Estimates, from a fitted model

Columns: ML-estimated work function [eV]; ML-estimated atomic volume Ω [Å³]; ML-estimated coefficient of thermal conductivity [W/(m K)]; ML-estimated melting temperature [kelvin]; ML-estimated bulk modulus B [GPa]
Hf2GaC0.204In0.204N0.392, 3.98, 16.90, 12.1, 2058, 150
CsRu2Sb2, 1.80, 27.2, 7.6, 1431, 38
LaV0.72P0.24O, 2.71, 17.11, 2.81, 1987, 110
Zr0.92Nb0.08C0.91, 3.84, 13.27, 26.3, 3490, 220
BiFS, 5.22, 20.1, 1.26, 936, 47
B7In, 4.43, 9.06, 30.8, 1811, 160
SrAl3.8Ru0.2, 3.43, 21.3, 15.1, 1327, 64
PrZn12, 4.12, 16.07, 32.2, 1111, 80
Rh2Se, 4.97, 15.49, 7.9, 1426, 170
Ni9Se8, 5.24, 15.71, 11.4, 1235, 100
Ge2Ir9, 5.13, 14.38, 12.4, 1985, 310
GeP2S6, 5.30, 24.5, 2.84, 721, 14
As5Ge3Y, 4.73, 22.6, 2.32, 1100, 53
In2S4Sn, 4.75, 22.6, 1.00, 1088, 47
TlBi0.04Al0.96Te2 (space group R-3m, no. 166), 5.04, 31.0, 0.50, 1069, 23
Ca2GaN4Ta (space group Pmn21, no. 31), 3.90, 14.70, 4.83, 1933, 110